compound & space group & system & method & result \\
\hline
cerium nickel copper germanide CeNiCuGe$_2$ & P4/nmm, No. 129 & (112) surface plane & an ML model of the study of adsorption in HSE06 (starting from r2SCAN+rVV10's structures) & adsorption energy of O by HSE06 -0.89 eV \\
Tb2Ir2Hg & C2/c & (101) surface & ML-DFT (r2SCAN) & adsorption energy of H2O by r2SCAN -0.88 eV \\
LaCuAs2 & P4/nmm & (102) surface & ML-DFT (r2SCAN) & adsorption energy of Cl by r2SCAN -2.21 eV \\
LaMnRuC2 & I-4m2 & (100) surface & ML-DFT (r2SCAN) & adsorption energy of H by r2SCAN -0.85 eV \\
cesium auride & R$\bar{3}$m, No. 166 & (0001) surface plane & ML-DFT (r2SCAN) & adsorption energy of NH3 by r2SCAN -0.41 eV \\
Rh$_5$Al$_7$MnSc$_4$Mg & C2/m, No. 12 & (10$\bar{1}$) surface plane & an ML model of the study of adsorption in HSE06 (starting from r2SCAN's structures) & adsorption energy of H by HSE06 -0.73 eV \\
samarium yttrium zinc antimonide Sm$_2$YZn$_3$Sb$_4$ & I$\bar{4}$2d, No. 122 & (110) surface plane & an ML model of the study of adsorption in HSE06 (starting from r2SCAN's structures) & adsorption energy of CO by HSE06 -0.86 eV \\
thulium sulfide Tm$_4$S$_3$ & R$\bar{3}$m, No. 166 & (0001) surface plane & ML-RPBE & adsorption energy of N by RPBE -2.78 eV \\
CaBi$_2$IrRh intermetallic & F$\bar{4}$3m, No. 216 & (111) surface plane & ML-RPBE & adsorption energy of COOH by RPBE -1.25 eV \\
Mg$_6$ZrZn$_{18}$Ir$_4$ intermetallic & P$\bar{3}$m1, No. 164 & (10$\bar{1}$0) surface plane & ML-DFT (r2SCAN) & adsorption energy of H by r2SCAN -0.57 eV \\
MgPd3B & Pnma & (100) surface & ML-RPBE & adsorption energy of O by RPBE -0.45 eV \\
CuZn2GaS4 & I-42m & (101) surface & an ML model of the study of adsorption in HSE06 (starting from r2SCAN+rVV10's structures) & adsorption energy of CO by HSE06 -0.56 eV \\
Ta$_2$ZnAl intermetallic & Amm2, No. 38 & (213) surface plane & ML-RPBE & adsorption energy of CO by RPBE -2.06 eV \\
Cu3Al14S24 & Cm & (001) surface & ML-RPBE & adsorption energy of H by RPBE -0.42 eV \\
Cu2In3 & P-3m1 & (01-11) surface & ML-RPBE & adsorption energy of O by RPBE 0.77 eV \\
hafnium titanium carbide Hf$_5$TiC$_5$ & Pmmn, No. 59 & (010) surface plane & ML-RPBE & adsorption energy of H by RPBE -0.82 eV \\
Eu$_2$CBi & Cc, No. 9 & (33$\bar{1}$) surface plane & an ML model of the study of adsorption in HSE06+D4 (starting from r2SCAN's structures) & adsorption energy of H by HSE06+D4 -0.47 eV \\
Er$_8$NiGe$_7$Pt$_{21}$Rh$_3$ & Cm, No. 8 & (010) surface plane & ML-RPBE & adsorption energy of CO by RPBE -1.55 eV \\
CaIrO3 & P6322 & (0001) surface & ML-RPBE & adsorption energy of C by RPBE 3.77 eV \\
hafnium zirconium carbide Hf$_2$ZrC$_3$ & P$\bar{3}$m1, No. 164 & (10$\bar{1}$2) surface plane & an ML model of the study of adsorption in HSE06+D4 (starting from r2SCAN's structures) & adsorption energy of H by HSE06+D4 -0.75 eV \\
La2Cu8SiPtW2 & Amm2 & (010) surface & an ML model of the study of adsorption in HSE06+D4 (starting from r2SCAN's structures) & adsorption energy of S by HSE06+D4 -3.00 eV \\
zirconium indium boride Zr$_5$In$_3$B & P6$_3$/mcm, No. 193 & (10$\bar{1}$0) surface plane & ML-RPBE & adsorption energy of H by RPBE -0.71 eV \\
gadolinium copper oxide GdCu$_3$O$_4$ & Pm$\bar{3}$n, No. 223 & (110) surface plane & ML-DFT (r2SCAN) & adsorption energy of H by r2SCAN -1.39 eV \\
lanthanum chromium tantalum oxide LaCr$_3$Ta$_2$O$_2$ & P3m1, No. 156 & (0001) surface plane & ML-RPBE & adsorption energy of OH by RPBE -1.82 eV \\